ML estimates for materials that may not exist (not calculations):

- Ca$_2$Ho$_4$Mo$_6$Pb$_9$ (I4/mmm): ML-r²SCAN phonon-limited resistivity at 300 K 74 μΩ cm
- monolayer WSi2N4 on HfN(100): ML-r2SCAN+rVV10 with HSE06 band edges (remark: this method failed a lab check) electron barrier -0.02 eV